In place of calculations or measurements, all entries below give a machine-learned model's estimate of what the named method would yield. Some random noise has been added.

Estimated binding energy (energy released when two neutral defects form a neutral pair) for the B monovacancy with Cl at an interstitial site as its nearest neighbour in bulk hexagonal BN (surrogate HSE06): about 4.73 eV.
The pair binding energy obtained with surrogate HSE06 for the O_i defect with Se occupying one O site as its nearest neighbour in Si2N2O (Cmc21) (remark: all defects neutral) is 0.11 eV.
Surrogate HSE06 | the nearest-neighbour configuration of substitutional Br on the O site and the C-on-O substitution in TiO2 (P42/mnm) | neutral-state binding energy | 1.9 eV
In the surrogate HSE06 description of the Ta adatom and a single Se atom replacing S side by side in monolayer WS2 (remark: all defects neutral), the defect-defect binding energy is about -1.0 eV.
If you need the defect-pair binding energy (all species neutral, positive for attraction) for the nearest-neighbour configuration of a single Ba atom replacing W and the Se-on-S substitution in monolayer WS2, surrogate HSE06 gives 0.4 eV.
The pair binding strength (energy by which the neutral pair lies below its separate neutral constituents) for the nearest-neighbour pair of an extra Co atom between lattice sites and F occupying one Sb site in GaSb, according to surrogate HSE06, is about 1.7 eV.
Using surrogate HSE06, we find that the pair binding strength (energy by which the neutral pair lies below its separate neutral constituents) for the Pt_Ga substitutional defect directly beside Be occupying one Zn site in crystalline InGaZnO4, with Ga and Zn ordered in rows is 0.9 eV.
The binding energy (separated minus paired, all defects neutral) that surrogate HSE06 assigns to the nearest-neighbour pair of the Se_O substitutional defect and a single Pd atom replacing In in In2O3 (Ia-3) is 0.40 eV.
The short answer is that the surrogate HSE06 binding energy (drop in energy from two distant neutral defects to one neutral pair) for interstitial Fe and substitutional Mg on the Zn site on neighbouring sites in ZnO is 0.8 eV.
In the surrogate HSE06 description of Ga at a site normally held by Al with an interstitial vanadium atom as its nearest neighbour in wurtzite AlN, the neutral-state binding energy is about 1.21 eV.
In the surrogate HSE06 description of P on the Si sublattice and the Zr-on-Si substitution on neighbouring sites in hafnon, HfSiO4, the pairing energy (isolated neutral defects minus neutral pair, positive if bound) is 0.6 eV.
As for one B atom in an interstitial position directly beside Cl at a site normally held by As in AlAs, the neutral-pair binding energy (positive when the pair is more stable than its separate neutral parts) with surrogate HSE06 comes out at 2.1 eV.
The entry for a complex of one Y atom in place of a host Mo atom and P occupying one Mo site at nearest-neighbour separation in bulk 2H-MoS2 records the surrogate HSE06 neutral-pair binding energy (positive when the pair is more stable than its separate neutral parts) as about 0.59 eV.
The surrogate HSE06 number for the complex binding energy (sum of the two neutral formation energies minus that of the neutral pair) of a single Ni atom replacing In next to one Ni atom in an interstitial position in bixbyite In2O3 is 1.3 eV.
Surrogate HSE06 defect-defect binding energy for an adsorbed Ni atom next to a single Ta atom replacing Mo in monolayer MoS2 (remark: all defects neutral): 1.7 eV.
The surrogate HSE06 binding energy for Mg on the In sublattice next to Cd on the In sublattice in InP (remark: all defects neutral) is about 0.4 eV.
The neutral-state binding energy obtained with surrogate HSE06 for a defect pair in cubic BN with substitutional vanadium on the B site next to the Sr_B substitutional defect is about 4.01 eV.
Method: surrogate HSE06; property: neutral-pair binding energy (positive when the pair is more stable than its separate neutral parts); structure: the Pd_i defect immediately neighbouring Na at a site normally held by Hf in HfO2 (Pca21); value: 6.2 eV.
